Machine-learning estimates, not calculations

cubic BaSnO3 (110)/tetragonal SnF4 (001) by ML-r2SCAN+rVV10 -> work of separation per unit area 0.59 J/m²
P-62m CaP(10-10) on Cmc21 HfGeTe4(010) by ML-r2SCAN+rVV10 -> work of separation per unit area 0.83 J/m²
Na (110)/Ga2O3 (11−20) (corundum type) interface by ML-r2SCAN+rVV10 (remark: this method failed a lab check: a work of adhesion's change between two substrates) -> interface separation energy 1.3 J/m²
orthorhombic CoGe2 (110)/orthorhombic SrN6 (001) by ML-r2SCAN+rVV10 (remark: this method failed a lab check: work of separation) -> work of separation per unit area 0.72 J/m²